Machine-learning estimates (not calculations).

[ML-r2SCAN] Sr₂Dy₂Hf₃Mn₄In₃ (space group P-62m, No. 189): plasma frequency = 2.17 eV
[ML-r2SCAN+rVV10] RbK3Cu2P2 (space group Pm), (12-1) surface, from the bulk band edges: ionization potential = 2.21 eV